Values estimated by a neural network for possibly hypothetical materials:

1. Ba₂PbGeO₆(112̄) (#12): ML-r2SCAN IP 6.09 eV
2. ordered Cs₀.₅Li₁.₅Se(112̄0) (#164): ML-r2SCAN IP 4.38 eV
3. ordered Mg₀.₅Zn₀.₅Te(210) (#62): ML-r2SCAN IP 5.75 eV
4. Ca₂SnTe₃(101) (#139): ML-r2SCAN IP 4.44 eV
5. ordered Ga₀.₂Al₀.₈N(061) (#4): ML-r2SCAN IP 5.82 eV
6. Ca₂GaN₂F(210) (#62): ML-r2SCAN IP 3.71 eV
7. SrCrSeO₆(001) (#5): ML-r2SCAN+rVV10 IP 3.20 eV
8. La₂NiRuO₆(112) (#14): ML-r2SCAN+rVV10 IP 4.59 eV